Machine-learning estimates, not calculations

formula  functional  remark  work of separation [J/m²]
lithiophosphate-type Li3PO4 (110) covered by Ir (111)  ML-estimated r2SCAN+rVV10  this method failed a lab check: a work of adhesion's change between two substrates  0.7
OsAl2 (001) (I4/mmm)/Ca2Si (100) (Pnma) junction  ML-estimated r2SCAN+rVV10  -  1.3
I4/mcm V5Si3(101) on P-3m1 Sc2C(0001)  ML-estimated r2SCAN+rVV10  -  3
TiSi2 (001) (C49 type) covered by Ba (110)  ML-estimated r2SCAN+rVV10  this method has passed no lab check, and failed one on pairs that react  1.6
RbLuSe2 (10-14) (R-3m)/CsAu (110) (Pm-3m) junction  ML-estimated r2SCAN+rVV10  -  0.4
Fm-3m Ca(110) on Fm-3m Ir(110)  ML-estimated r2SCAN+rVV10  -  3.7
R-3m LiPb(11-20) on I4/mcm Ir3Si(101)  ML-estimated r2SCAN+rVV10  -  2.5
ZrW2 (111) (Fd-3m)/YGe3 (010) (Cmcm) junction  ML-estimated r2SCAN+rVV10  -  4.5